Rough figures, taken from calculations and perturbed at random.

With exchange and correlation described by approximate DFT-HSE06, the transition level ε(+2/+1) measured from the VBM for Bi on Si's site next to P on Si's site in diamond cubic Si (Fd-3m) is about 0.37 eV.
Applied to diffusion of interstitial B in ordered zinc-blende GaInAs2 (P-4m2, q=+1), approximate DFT-HSE06 gives the migration barrier within the (0 0 1) plane as 1.70 eV.
For a system consisting of vacancy-mediated Sb diffusion on the C sublattice in diamond-cubic C (Fd-3m, q=-1) (remark: r2SCAN's barrier changed by -0.91 eV from the smaller supercell to the larger, so it may not be converged in the cell's size), the approximate DFT-HSE06 energy at the top of the highest solute-atom jump is 10.7 eV.
The predicted upper bound on the 3D migration barrier for La migration by the interstitial mechanism in Al2O3 (C2/m, θ-phase, charge +3), using approximate DFT-r2SCAN, is 3.0 eV.
At the approximate DFT-r2SCAN level, the binding energy Eb for (Al_Zr–H_i)^-2 from Al_Zr^-1 + H_i^-1 (positive = bound) for the complex formed by the H interstitial and a substitutional Al impurity at the Zr site in monoclinic ZrHfO4 (Pc, ordered mixed crystal) is -0.24 eV.
This section concerns Cl on C's site next to Ti on Si's site in 4H-SiC (P63mc), whose transition level ε(0/-1) measured down from the CBM in approximate DFT-HSE06 is about 0.7 eV.
If you need the Gibbs energy of GB segregation for a solid solution of hafnium in silver at a temperature of 800 K, approximate DFT-r2SCAN gives about 0.01 eV.
We report the approximate DFT-r2SCAN activation energy of diffusion for vacancy-mediated Zn diffusion on the Cu sublattice in fcc Cu (Fm-3m) as 2.0 eV.
Here the migration energy along [0 0 1] for diffusion of interstitial Mo in orthorhombic Si2N2O (Cmc21, q=+2, unpaired electrons: 4) is given by approximate DFT-r2SCAN as about 0.2 eV.
In the approximate r²SCAN+rVV10 with HSE06 band edges description of 1L-PtSeS/1L-GaSe (remark: this method failed a lab check: barrier for holes), the valence band lineup (bottom layer measured from the top layer) is about 0.85 eV.
With exchange and correlation described by approximate r²SCAN (VASP, relaxed), the segregation energy ΔE_seg vs. bulk for the arsenic impurity occupying silicon site 1 in plane 4, surrounded by 4 Si, at an amorphous Pt0.50Si0.50 contact on silicon (sample 3) is about -0.76 eV.
The approximate DFT-r2SCAN Gibbs energy of GB segregation for a solid solution of germanium in titanium at a temperature of 850 K is about -0.4 eV.
The approximate DFT-HSE06 number for the binding energy Eb for neutral pair from neutral constituents (positive = bound) of the complex formed by the Li interstitial and a substitutional Be impurity at the Ga site in wurtzite GaN is about 3.6 eV.
When In_Si at the a-Ni0.50(Si,Ge)0.50/Si0.5Ge0.5 contact (sample 3, plane 3, site 1, neighbours: 1 Ge, 3 Si) is treated with approximate r²SCAN (VASP, relaxed, spin orbit: False), the change in electron barrier height (ΔΦB,n) is about 0.24 eV.
The binding energy Eb for p-type limit, EF = Ev (positive = bound) that approximate DFT-HSE06 assigns to the complex formed by a substitutional Re impurity at the Mo site and a substitutional N impurity at the S site in 2H-MoS2 (P63/mmc) (remark: the donor level of Re_Mo is probably too deep) is about 0.06 eV.
In the approximate PBE0 description of the complex formed by an O vacancy defect and a substitutional As impurity at the Ge site in rutile GeO2, the binding energy Eb for (As_Ge–Vac_O)^+3 from As_Ge^+1 + Vac_O^+2 (positive = bound) is -1.17 eV.
Method: approximate DFT-HSE06; property: metastable transition level ε(-2/-3) measured down from the CBM; structure: the complex formed by a substitutional Ge impurity at the Si site and a substitutional B impurity at the Si site in beta-Si3N4 (remark: some electrons of B_Si–Ge_Si(-3) may be the host's own); value: about 0.82 eV.
For the band offset shift (Al0.25Ga0.75As − GaAs) of a substitutional B impurity (Al or Ga site) at the Al0.25Ga0.75As/GaAs(001) interface (at a coverage of 0.78 × 10¹⁴ atoms cm⁻²), approximate DFT-r2SCAN yields 0.00 eV.
